V$_3$Ge in contact with Si (100), with P segregation was studied in ML-r²SCAN with HSE06 band edges (remark: this method failed a lab check), where its electron injection barrier equals 0.47 eV.
rhombohedral CuAlO$_2$ (01$\bar{1}$2) on InGaAs$_2$ (100) [zincblende (110)], coincidence cell 3 was studied in ML-r²SCAN+rVV10 with HSE06 band edges, where its VBO (film relative to the substrate) equals -1.12 eV.
Pt$_2$Ni$_3$Ti$_3$ (space group Immm) was studied in ML-r²SCAN, where its formation energy from the elements equals -0.63 eV per atom.
1L-Bi$_2$Se$_3$ contacted by TaC (100) was studied in ML-r²SCAN+rVV10 with HSE06 band edges (remark: this method failed a lab check), where its electron injection barrier equals -0.89 eV.
Paired Ta-on-Pt and Pt-on-Ta antisites in Pt$_9$Mn$_2$Ta (space group P4/mmm) (charge: 0) was studied in ML-r²SCAN, where its ΔE for site exchange of a nearby atom pair equals 1.54 eV.
Within ML-r²SCAN+rVV10 with HSE06 band edges, a film of LaMg$_3$ (111) on BaWO$_4$ (001) (remark: this method failed a lab check) is found to have an electron injection barrier of 0.72 eV.
Within ML-HSE, amorphous Si$_{0.6}$Ti$_{0.3}$Ta$_{0.1}$O$_{1.248}$N$_{0.535}$ (remark: a learned potential made the glass) is found to have an estimated band gap (tail states included) of 3.09 eV.
Ta11Ir4 (space group P42/mnm) was studied in ML-r²SCAN, where its Drude plasma energy ħΩ_p equals 2.60 eV.
amorphous B54Ti30Hf16 oxide was studied in ML-r²SCAN+rVV10 (remark: a learned potential made the glass), where its ρ equals 3.96 g/cc.
Within an ML model of the study of a defect (r²SCAN, against HSE06's band edges, with one trapped carrier's self-interaction removed), $\mathrm{Al_{i}}$ in W$_2$CuTmO$_8$ (space group P2/c) (remark: further charges may be stable) is found to have a defect formation energy (DFE) with E$_F$ at the center of the band gap, under defect-favoring growth conditions of 4.04 eV.
Al$_9$Mn$_2$Li$_2$K$_4$P$_5$ (space group P4/mmm) was studied in ML-r²SCAN, where its estimated E$_g$ equals 0.00 eV.
A vanadium-on-Ca substitution in CaF$_2$ (space group Pnma) was studied in ML-HSE (remark: further charges may be stable), where its (-/0) level relative to the valence band maximum equals 8.32 eV.
FeGa$_5$Sr$_6$O$_{24}$ (space group P$\bar{1}$) was studied in ML-r²SCAN, where its formation energy from the elements equals -1.84 eV per atom.
amorphous 35ZnO-34SiO$_2$-31TiO$_2$ (mol%) was studied in ML-r²SCAN+rVV10 (remark: a learned potential made the glass), where its per-atom formation energy equals -2.69 eV per atom.
Within ML-r²SCAN+rVV10, Ta2AuTe4 (space group P3m1) is found to have a Drude plasma energy ħΩ_p of 2.29 eV.
Within ML-r²SCAN+rVV10, Sn$_4$GeNi$_{10}$ (space group R$\bar{3}$m) is found to have a bulk modulus of 165 GPa.
Within ML-r²SCAN, Zn$_3$Rb$_2$GeF$_{12}$ (space group P$\bar{6}$2c) is found to have a G of 24.8 GPa.
Within ML-r²SCAN, B solute in Ni at 700 K is found to have a grain boundary segregation free energy of -1.60 eV.
Within ML-DD-RSH-CAM, $\mathrm{V_{O}}$ in NbGaO$_4$ (space group C2/m) (remark: further charges may be stable) is found to have a (-/0) level relative to the valence band maximum of 5.14 eV.
Within ML-r²SCAN+U, VAgNO$_5$ (space group C2/m) is found to have a G of 16.0 GPa.
Within ML-r²SCAN+rVV10, the (1$\bar{1}$2) face of SnRbTe$_3$ (space group P$\bar{1}$) (from the bulk band edges) is found to have a valence band maximum below the vacuum level of 4.98 eV.
The (100) surface of Ba4YLu3Ag4S12 (space group C2/m) was studied in ML-r²SCAN, where its valence band maximum below the vacuum level equals 4.58 eV.
Rb14TeH3I10Cl3 (space group P-1) was studied in ML-r²SCAN+rVV10, where its electron effective mass equals 1.30 m0.
Within ML-r²SCAN, CeSrNa$_2$O$_4$ (space group P2/m) (T = 300 K) is found to have an isotope-pure lattice thermal conductivity (LTC) of 3.7 W/mK.
GaMo$_3$Si$_5$ (space group P3$_2$21) was studied in ML-r²SCAN, where its estimated E$_g$ equals 0.00 eV.
Within ML-r²SCAN, Cd$_3$Bi$_2$S$_6$ (space group C2/m) is found to have an electron effective mass of 0.37 m0.
Within ML-r²SCAN+rVV10, amorphous Sn66Ba25Mg9 oxide (remark: a learned potential made the glass) is found to have a per-atom formation energy of -2.11 eV per atom.
ZnSiAs$_2$ (110) on c-BN (110) was studied in ML-r²SCAN+rVV10 with HSE06 band edges, where its VBO (film relative to the substrate) equals 2.42 eV.
amorphous Hf51Si49 oxynitride with 47% N was studied in ML-r²SCAN (remark: a learned potential made the glass), where its static relative permittivity ε$_r$ equals 14.3.
Within ML-r²SCAN, Hg$_2$V$_9$B$_{16}$ (space group R$\bar{3}$m) is found to have a bulk modulus of 213 GPa.
Within ML-r²SCAN, FeMo on amorphous HfSiO4 (remark: a learned potential made the glass; this method failed a lab check) is found to have a metal gate effective work function of 4.22 eV.
Within ML-r²SCAN+rVV10 with HSE06 band edges, 1L-InSe contacted by Re (0001) (remark: this method failed a lab check) is found to have an electron injection barrier of 0.68 eV.